Surrogate-model predictions

crystal & symmetry & case & functional & migration barrier [eV] \\
\hline
orthorhombic HfO$_{2}$ & No. 29 & migration of the tungsten interstitial, polar orthorhombic, charge state +1 & estimated DFT (r2SCAN) & 2.61 \\